Surrogate-model predictions

HfO2 [Pca21], interstitial Mn next to interstitial vanadium (V, which isn't a vacancy) | ML-HSE06 | association energy ((Mn_i–vanadium_i)^{2+} from Mn_i^{+} + vanadium_i^{+}, > 0 is attractive): 0.49 eV
4H-SiC [P63mc], Ge on Si's site next to Sn on Si's site | ML-HSE06 | binding energy (Fermi level at the valence band's top): -0.08 eV
monoclinic ZrO2, Sn_Zr-C_i pair | ML-predicted HSE06 | charge-conserving binding energy for Sn_Zr(0) + C_i(-2) → Sn_Zr–C_i(-2): 0.58 eV
α-Al2O3, Sn atom occupying an Al site next to a vacant Al site | ML-HSE06 | stabilization energy of the pair in Sn_Al(+1) + v_Al(+1) → Sn_Al–v_Al(+2): 0.25 eV
GaN [P63mc], Ru migration by the interstitial mechanism, wurtzite, charge +1 | ML-predicted r2SCAN | diffusion barrier: 1.34 eV
wurtzite AlN, Nb_Al-O_N complex | estimated HSE06 (remark: shallow levels aren't counted) | 0/-1 level relative to the VBM: 4.58 eV